cubic TbNiSb(110) on a trigonal SnSe₂(0001) substrate was studied in ML-r2SCAN+rVV10 with HSE06 band edges (remark: 4f levels left out), where its ΔEv (TbNiSb relative to SnSe₂) equals 0.83 eV.

orthorhombic Sr₃GeO(010) on a cubic LaP(100) substrate was studied in ML-r2SCAN+rVV10 with HSE06 band edges, where its ΔEv (Sr₃GeO relative to LaP) equals 0.66 eV.

I-42d AgGaTe2(101) on Pn-3m SiC2N4(110) was studied in ML-r2SCAN+rVV10 with HSE06 band edges, where its ΔEv (AgGaTe₂ relative to SiC₂N₄) equals 2.04 eV.

cubic BaO(100) on a tetragonal Bi₂O₂Te(103) substrate was studied in ML-r2SCAN+rVV10 with HSE06 band edges, where its ΔEv (BaO relative to Bi₂O₂Te) equals -1.33 eV.